{"compound": "cubic GaSb(110)/cubic BaSnO3(110) junction", "method": "ML-r²SCAN+rVV10", "remark": "this method failed a lab check", "work of separation [J/m^2]": 1.22}
{"compound": "Ba3SrLi4As4", "space_group": "P21", "method": "ML-r²SCAN+rVV10", "hole effective mass [m_e]": 0.56}